Surrogate-model predictions

surrogate HSE06 run on 4H-SiC (P63mc), nearest-neighbor pair of a Cl interstitial and Sc replacing a Si atom (remark: shallow levels aren't counted) finished: (0/-2) level measured from the valence band maximum = 2.81 eV
ML-HSE06 run on fluorite CaF2, empty Ca lattice site immediately neighbouring the Re-on-Ca substitution (remark: shallow levels aren't counted) finished: +2/+1 level relative to the VBM = 0.82 eV
surrogate HSE06 run on α-quartz SiO2 (P3221), first-neighbour pair formed by the As-on-O substitution and interstitial Na (remark: shallow levels aren't counted) finished: transition level for 0/-2 relative to the VBM = 7.23 eV
estimated HSE06 run on bulk 2H-WSe2, N at an interstitial site adjacent to the La_W substitutional defect (remark: shallow levels aren't counted) finished: transition level above valence band (+1/0) = 0.24 eV
ML-HSE06 run on cubic BN, V_B-Mn_i complex (remark: shallow levels aren't counted) finished: thermodynamic +2/+1 level above the valence band = 1.08 eV
ML-predicted HSE06 run on rhombohedral LaAlO3 (R-3c), 1NN complex of one Ga atom in place of a host O atom with Ge substituting for La (remark: shallow levels aren't counted) finished: transition level for -3/-4 relative to the VBM = 5.15 eV
ML-HSE06 run on cubic CdTe, nearest-neighbour pair of the Ni_i defect and the N interstitial (remark: shallow levels aren't counted) finished: position of the 0/-1 level above the VBM = 0.86 eV
ML-HSE06 run on bixbyite In2O3, Al occupying one In site immediately neighbouring S on the O sublattice (remark: shallow levels aren't counted) finished: transition level above valence band (+6/+4) = 0.69 eV
surrogate HSE06 run on wurtzite AlN (P63mc), substitutional Ti on the Al sublattice beside Mn at an Al site (remark: shallow levels aren't counted) finished: +2/+1 thermodynamic level (from VBM) = 0.74 eV
ML-estimated HSE06 run on InGaZnO4 (P2/m), substitutional Nb on the Zn site next to I at a site normally held by O, an ordered alloy (remark: shallow levels aren't counted) finished: +3/+2 level, VBM-referenced = 2.17 eV
surrogate HSE06 run on α-Al2O3 (R-3c), nearest-neighbour configuration of a vacant O site and the Ni interstitial (remark: shallow levels aren't counted) finished: ε(+5/+4) referenced to the valence band edge = 0.05 eV
estimated HSE06 run on o-HfO2 (Pca21), Fe atom at an interstitial site beside Y on the Hf site (remark: shallow levels aren't counted) finished: ε(0/-1) − E_V = 3.83 eV